Output of a DFT surrogate for known or invented materials (not calculations).

Sb4RhAl3 in Pmmm; ML-r²SCAN; shear modulus G 27.4 GPa
Y5Tc4Ir in P4/mmm; ML-r²SCAN; shear modulus G 40.6 GPa